ML-r2SCAN gives Na2MgF4 (space group #55) a hole effective mass mp* of 9 m_0.
ML-r2SCAN gives Sr4Ca11CuO16 (space group #139) a hole effective mass mp* of 7 m_0.
ML-r2SCAN predicts that Na3AgZr2S6 (space group #12) has a hole effective mass mp* of 0.9 m_0.
ML-r²SCAN+rVV10 gives Al2Se2S (space group #12) a hole effective mass mp* of 1.2 m_0.
ML-r²SCAN+U predicts that Mn2O2(TeO3) (space group P-1) has a hole effective mass mp* of 6 m_0.
ML-r²SCAN+rVV10 predicts that ScSeS (space group #12) has a hole effective mass mp* of 0.6 m_0.
ML-r2SCAN gives AgSbAsF11 (space group #140) a hole effective mass mp* of 11 m_0.
ML-r2SCAN predicts that Na2TaNpO6 (space group #14) has a hole effective mass mp* of 8 m_0.